Estimates, from a fitted model

For each compound: ML-estimated enthalpy of formation from the elements [eV/atom]; ML-estimated atomic volume [Å³]; ML-estimated θ_D [K]
Rb₂KErCl₆, -2.45 33 180
CsPbBr₁.₀₅Cl₁.₉₅, -1.58 36 140
In₀.₉B₀.₁N, -0.14 14.3 410
AlSiW, -0.30 14.3 480
Mg₃Al, -0.03 21 390
Zr₀.₉₅O₀.₀₅N₀.₉₁, -1.97 11.9 550
Sr₁₇Ag₆Pd₉, -0.44 29 180
La₅Bi₃, -0.97 34 170
V₆TeO₁₈, -2.12 13.2 400
Mn₂W, 0.00 12.8 400
Pm-3m AlPd₃, -0.66 14.3 330
LiTaN₂, -1.21 10.3 440
LuTiIn₃O₈, -2.58 12.2 430
MgTeO₃, -1.97 13.5 380
YbAg₄, -0.18 20 190
Bi₂(CO₃)₃, -1.44 12.9 300